- non-crystalline (Al2O3)0.458(PbO)0.305(Y2O3)0.153(La2O3)0.085: ML-r²SCAN+rVV10 (remark: a learned potential made the glass) ΔE_form -3.1 eV per atom
- non-crystalline (SiO2)0.718(La2O3)0.237(Ta2O5)0.045: ML-DFT-r2SCAN (remark: a learned potential made the glass) energy of formation per atom -3.2 eV per atom